Task: estimate the ML-r²SCAN result for PdCoO2 on GaN(10-10).
Answer: specific interfacial energy -0.5 J m-2

Task: estimate the ML-r²SCAN result for ZrRhZn11 [C2/m].
Answer: shear modulus G 56 GPa

Q: What does ML-r²SCAN give for Ti2ZrIr [Fm-3m]?
A: The estimated bandgap is 0.0 eV.

Q: What does ML-HSE06 + spin-orbit coupling give for Al0.625Ga0.375N/In0.125Al0.1875Ga0.6875N on In0.125Ga0.875N(0001) (remark: this method failed a lab check)?
A: The band offset CBM(In0.125Al0.1875Ga0.6875N) − CBM(Al0.625Ga0.375N) is -0.8 eV.

Q: What does ML-r²SCAN give for Ca2Zn6Ru [P-3m1]?
A: The plasma frequency is 3.9 eV.

Task: estimate the ML-r²SCAN result for the (211) surface of FrGaF4 [P4/mbm] (from the bulk band edges).
Answer: ionization potential (IP) 8.8 eV

Q: What does ML-r²SCAN give for CuGa2/InAlP2(001)?
A: The specific interfacial energy is 0.5 J m-2.

Task: estimate the ML-HSE06 result for the (001) surface of Cu2ZnO3 [C2/c] (from the bulk band edges).
Answer: ionization potential (IP) 5.5 eV

Task: estimate the ML-r2SCAN+rVV10 result for Ga3PO7(11-20) (R3m) on top of Ba3P14(010) (P2_1/c) (remark: this method failed a lab check).
Answer: work of separation (WoS) 1.3 J m-2

Q: What does ML-r²SCAN give for BaTiPd2In2 [P-3m1]?
A: The shear modulus G is 20 GPa.

Task: estimate the ML-r2SCAN with HSE06 band edges result for Se on P's site in ZnP2 [P43212] (remark: further charges may be stable).
Answer: acceptor level (0/-) above Ev 1.7 eV

Task: estimate the ML-HSE06 + spin-orbit coupling result for the junction between In0.4375Ga0.5625As0.4375Sb0.5625 and GaSb, coherently strained to (001)-oriented GaSb (remark: this method failed a lab check).
Answer: band offset VBM(In0.4375Ga0.5625As0.4375Sb0.5625) − VBM(GaSb) -0.2 eV

Task: estimate the ML-r2SCAN+rVV10 result for RbNaTiO3(100) [C2/c].
Answer: ionization potential (IP) 3.9 eV

Q: What does ML-HSE06 give for amorphous germanium-silicon-arsenic-tellurium-selenium (15 at.% Ge, 22 at.% Si, 17 at.% As, 35 at.% Te and 11 at.% Se) (remark: a learned potential made the glass)?
A: The estimated bandgap energy with band tails omitted is 1.6 eV.

Task: estimate the ML-r2SCAN+rVV10 result for Va_Se (q = 0) in Tl2CaSe2 [P-3m1] (Se-rich limit).
Answer: formation energy 3.5 eV

Task: estimate the ML-r2SCAN+rVV10 with HSE06 band edges result for P6422 TaSi2(10-10) on 4H SiC(10-10) (remark: this method failed a lab check).
Answer: n-type Schottky barrier height 1.6 eV

Task: estimate the ML-r²SCAN result for Ti6AlSb [Fm-3m].
Answer: plasma frequency 2.6 eV

Task: estimate the ML-r2SCAN+rVV10 with HSE06 band edges result for I-42d ZnGeP2(100) on P4/nmm AgLaOS(001).
Answer: band offset VBM(ZnGeP2) − VBM(AgLaOS) 0.2 eV

Q: What does ML-r2SCAN with hybrid band edges, after melting in r2SCAN give for Mg0.6Hf0.4O1.4 in contact with GaN (remark: this method failed a lab check)?
A: The electron injection barrier is 1.6 eV.

Task: estimate the ML-r2SCAN+rVV10 with HSE06 band edges result for the Au(100) (Fm-3m)/ZnCr2O4(111) (Fd-3m) interface (remark: this method failed a lab check).
Answer: n-type Schottky barrier height 2.5 eV

Task: estimate the ML-r²SCAN result for Na7Au9S8 [C2].
Answer: shear modulus G 8 GPa

Q: What does ML-RPBE give for CaNbNi10(102) [Pmmm]?
A: The E_ads of CO (RPBE) is -2.0 eV.

Q: What does ML-r2SCAN with hybrid band edges give for Al0.7Zr0.3O1.65 in contact with 1L-MoS2 (remark: a learned potential made the glass; this method failed a lab check)?
A: The electron injection barrier is 2.2 eV.

Q: What does ML-r2SCAN+rVV10 give for Cs2Pb2ICl5(001) [Amm2]?
A: The specific surface energy is 0.2 J m-2.